# Values estimated by a neural network for known or invented materials (not first-principles results)

Q: What does ML-r2SCAN with HSE06's shift give for a-As<sub>33</sub>Sb<sub>25</sub>Te<sub>16</sub>S<sub>26</sub> (remark: a learned potential made the glass; this method failed a lab check)?
A: The estimated Tauc gap is 0.87 eV.

Q: What does ML-r2SCAN with HSE06's shift give for a-(Y<sub>2</sub>O<sub>3</sub>)<sub>0.69</sub>(Ta<sub>2</sub>O<sub>5</sub>)<sub>0.16</sub>(Sc<sub>2</sub>O<sub>3</sub>)<sub>0.15</sub> (remark: a learned potential made the glass; this method failed a lab check)?
A: The estimated Tauc gap is 5.15 eV.

Task: estimate the ML-r2SCAN with HSE06's shift result for a-(ZrO<sub>2</sub>)<sub>0.794</sub>(TiO<sub>2</sub>)<sub>0.148</sub>(Al<sub>2</sub>O<sub>3</sub>)<sub>0.058</sub> (remark: a learned potential made the glass; this method failed a lab check).
Answer: estimated Tauc gap 4.49 eV

Q: What does ML-r2SCAN with HSE06's shift give for a-Ge<sub>51</sub>Te<sub>8</sub>Se<sub>9</sub>S<sub>32</sub> (remark: a learned potential made the glass; this method failed a lab check)?
A: The estimated Tauc gap is 0.72 eV.

Q: What does ML-r2SCAN with HSE06's shift give for a-(La<sub>2</sub>O<sub>3</sub>)<sub>0.215</sub>(MgO)<sub>0.416</sub>(Al<sub>2</sub>O<sub>3</sub>)<sub>0.128</sub>(ZrO<sub>2</sub>)<sub>0.242</sub> (remark: a learned potential made the glass; this method failed a lab check)?
A: The estimated Tauc gap is 5.40 eV.

Q: What does ML-r2SCAN with HSE06's shift give for amorphous Ga42Sn29B20Zn9 oxide (remark: a learned potential made the glass; this method failed a lab check)?
A: The estimated Tauc gap is 3.13 eV.

Q: What does ML-r2SCAN with HSE06's shift give for a-Sb<sub>23</sub>Te<sub>23</sub>Se<sub>29</sub>S<sub>25</sub> (remark: a learned potential made the glass; this method failed a lab check)?
A: The estimated Tauc gap is 0.96 eV.

Task: estimate the ML-r2SCAN with HSE06's shift result for amorphous Ag41As26P10Ga23 (remark: a learned potential made the glass; this method failed a lab check).
Answer: estimated Tauc gap 0.98 eV

Q: What does ML-r2SCAN with HSE06's shift give for a-(SiO<sub>2</sub>)<sub>0.564</sub>(BaO)<sub>0.277</sub>(Al<sub>2</sub>O<sub>3</sub>)<sub>0.064</sub>(MgO)<sub>0.096</sub> (remark: a learned potential made the glass; this method failed a lab check)?
A: The estimated Tauc gap is 6.20 eV.

Task: estimate the ML-r2SCAN with HSE06's shift result for amorphous Ba38Bi62 (remark: a learned potential made the glass; this method failed a lab check).
Answer: estimated Tauc gap 1.29 eV

Task: estimate the ML-r2SCAN with HSE06's shift result for a-Ge<sub>19</sub>Te<sub>53</sub>S<sub>28</sub> (remark: a learned potential made the glass; this method failed a lab check).
Answer: estimated Tauc gap 0.82 eV

Task: estimate the ML-r2SCAN with HSE06's shift result for amorphous Hf0.5Si0.5O1.53N0.31 (remark: a learned potential made the glass; this method failed a lab check).
Answer: estimated Tauc gap 4.65 eV

Task: estimate the ML-r2SCAN with HSE06's shift result for a-(SrO)<sub>0.817</sub>(La<sub>2</sub>O<sub>3</sub>)<sub>0.075</sub>(ZrO<sub>2</sub>)<sub>0.108</sub> (remark: a learned potential made the glass; this method failed a lab check).
Answer: estimated Tauc gap 4.23 eV

Q: What does ML-r2SCAN with HSE06's shift give for a-Si<sub>0.64</sub>Al<sub>0.25</sub>Y<sub>0.11</sub>O<sub>0.465</sub>N<sub>0.903</sub> (remark: a learned potential made the glass; this method failed a lab check)?
A: The estimated Tauc gap is 4.58 eV.

Task: estimate the ML-r2SCAN with HSE06's shift result for amorphous Mg72Ti16Al7Hf5 oxide (remark: a learned potential made the glass; this method failed a lab check).
Answer: estimated Tauc gap 4.55 eV

Task: estimate the ML-r2SCAN with HSE06's shift result for a-As<sub>7</sub>Sb<sub>42</sub>Se<sub>51</sub> (remark: a learned potential made the glass; this method failed a lab check).
Answer: estimated Tauc gap 1.06 eV